RbHgO₃C₃N₃ (Imm2); ML-r²SCAN; E_f -0.60 eV atom⁻¹
Ba₃Si₄P₆ (P2₁/m); ML-r²SCAN; hole effective mass mp* 0.77 mₑ
gold(001) deposited on lithium gallate (010); ML-r2SCAN+rVV10 (remark: this method failed a lab check); work of separation 0.96 J m⁻²
Ti₃LiO₂N₂ (R3̄m); ML-r²SCAN; K0 197 GPa
Al2SeS2 (P-3m1), (0001) surface; ML-r²SCAN; IP 6.59 eV
MoIr₃–zinc selenide (110) interface; ML-r²SCAN; interface energy per unit area 1.89 J m⁻²
ScGa–H-terminated diamond(110) interface; ML-r2SCAN with HSE06 band edges (remark: this method failed a lab check); Schottky barrier Φn 4.65 eV
Zn₄CaSr₃Se₄O₄ (Cmcm); ML-r2SCAN, with HSE06's ε∞; εs 13.1
VRh₁₁O₁₈ (P3); ML-r2SCAN+U, with HSE06's ε∞; εs 13.1
(101)-oriented WZnPd₄ surface (Pnma); ML-RPBE; γ_surf 1.45 J m⁻²
Mg₂La₇N₈ (P6₃/mmc); ML-r²SCAN; shear elastic modulus 57 GPa
Sc4As2Se3 (Immm); ML-GGA-PBEsol; bulk resistivity at room temperature 29.8 uOhm cm
(112̄1)-oriented Pt₆Ir₂Mo surface (P3̄1m); ML-r²SCAN; electron work function 5.48 eV
Fm3̄m platinum(111) on a Fm3̄m lead(111) substrate; ML-r2SCAN+rVV10 (remark: this method failed a lab check); work of separation 2.67 J m⁻²
MgSi(BO3)2 (R-3), Y on Mg's site; ML-HSE (remark: further charges may be stable); acceptor ionization energy (0/1-) 7.19 eV
Rh₈MoNi₂Mg₃ (P4/mmm); ML-r²SCAN; free-carrier plasma frequency 3.90 eV
Ga₂InSb₃ (Cc); ML-r2SCAN+rVV10; K0 52 GPa
La3Ru (Pnma); ML-r²SCAN (remark: without LO-TO splitting); highest Γ-point phonon frequency 139 cm⁻¹
a-HfO₂ with a W₃Os overlayer; ML-r²SCAN (remark: a learned potential made the glass; this method failed a lab check); eWF 3.97 eV
amorphous Co75B19Si6; ML-r²SCAN (remark: a learned potential made the glass); ρ 8.12 g/cm3
44.9Y₂O₃·55.1HfO₂ glass; ML-r²SCAN (remark: a learned potential made the glass); zero-frequency dielectric constant 19.1
RaRuO3 (Pm-3m); ML-GGA-PBEsol; estimated E_gap 0.00 eV
NbTi₂AlSr₄O₁₂ (I4/mmm); ML-r2SCAN+rVV10; E_f -3.45 eV atom⁻¹
CaO (Fm3̄m), interstitial oxygen (Oᵢ) diffusion, path: the easiest; ML-r2SCAN on a learned potential's paths; activation barrier for hopping 0.69 eV
P-6m2 LiPd(10-10) on R-3m B(11-20); ML-r2SCAN+rVV10 (remark: this method failed a lab check); work of separation 3.17 J m⁻²
CuSbSe (Pmn2₁); ML-r²SCAN; free-carrier plasma frequency 3.69 eV
amorphous Y86Te14 oxide; ML-r2SCAN with HSE06's shift (remark: a learned potential made the glass; this method failed a lab check); estimated Tauc gap 4.17 eV
(101)-oriented IrCu₂Sc₅ surface (I4/mcm); ML-r²SCAN; hydrogen adsorption energy calculated with the r²SCAN functional -1.11 eV
YCuBaTe₂Se (Cmcm); ML-r2SCAN+rVV10; me* 0.47 mₑ
I4/mmm indium(101) on a R3c lithium tantalate (112̄0) substrate; ML-r2SCAN+rVV10 with HSE06 band edges (remark: this method failed a lab check); Schottky barrier Φn 0.68 eV
70.9Al₂O₃·10.3MgO·10.3SrO·8.5SiO₂ glass; an ML model of a learned potential; ρ 3.01 g/cm3
Pt(001) on BaWO4(101) (scheelite structure); ML-r2SCAN+rVV10 with HSE06 band edges; Schottky barrier Φn 3.26 eV